Within ML-r²SCAN, ScPtPd6(10-11) surface (P63/mmc) is found to have a specific surface energy of 1.7 J/m^2. Within ML-r²SCAN+rVV10 with HSE06 band edges, GaP (110)/AlGaAs2 (100) [zincblende (110)] is found to have a hole barrier from GaP into AlGaAs2 of -0.2 eV. Within ML-r²SCAN with HSE06 band edges, interstitial H in InPS4 (I-4) (in the growth that favours it most) (remark: further charges may be stable) is found to have a defect formation energy E^f for a mid-gap Fermi level of 1.4 eV. Within ML-r²SCAN, CsPtTeO6 (P312) is found to have an estimated energy band gap of 0.1 eV. Within ML-r²SCAN+rVV10 with HSE06 band edges, the Pb (100)/AgI (110) interface, fit 3 (remark: this method failed a lab check) is found to have an electron barrier height of 1.1 eV. Within ML-r²SCAN+rVV10, glassy Ge32Si28Se40 (at.%) (remark: a learned potential made the glass) is found to have a mass density ρ_m of 4.1 g/cm3. Within ML-r²SCAN, Co2TiSi (P4/mmm) is found to have an unscreened plasma frequency of 3.6 eV. Within ML-r²SCAN, the (101) surface of AgCaGaTe3 (Cc) is found to have a specific surface energy of 0.3 J/m^2.